{"formula": "interface of In0.375Al0.625As0.375Sb0.625 with InxAl1−xAs (x = 0.4375), pseudomorphic on AlAs0.5Sb0.5(110)", "xc": "ML-HSE06 with spin–orbit coupling", "remark": "this method failed a lab check", "ΔE_c (second layer relative to the first layer) [eV]": -0.30}
{"formula": "O7 Si2 Sr1 Zn2", "sg": "No. 63", "xc": "ML-r2SCAN+rVV10", "incompressibility [GPa]": 96}
{"formula": "interface of AlxGa1−xAs (x = 0.3125) with AlAs, pseudomorphic on Ge(110)", "xc": "ML-HSE06 with spin–orbit coupling", "remark": "this method failed a lab check", "ΔE_v (first layer relative to the second layer) [eV]": 0.41}
{"formula": "interface of GaAs1−xPx (x = 0.75) with AlAs1−xPx (x = 0.5), pseudomorphic on InAs(110)", "xc": "ML-HSE06 with spin–orbit coupling", "remark": "this method failed a lab check", "ΔE_c (second layer relative to the first layer) [eV]": 0.40}